Learned estimates of DFT results (not calculations)

At the ML-DFT-r2SCAN level, BaSnGeO5 (R3) shows a total (electronic + ionic) dielectric constant of 11.

At the ML-PBEsol+U level, Sr4Ti3Cd3O13 (Cmmm) shows a total (electronic + ionic) dielectric constant of 83.

According to ML-r2SCAN and r2SCAN+rVV10, Sb2OSe2 (C2/m) has a total (electronic + ionic) dielectric constant of 51.

According to ML-r2SCAN+U and HSE06, CaCoF6 (R-3) has a total (electronic + ionic) dielectric constant of 5.6.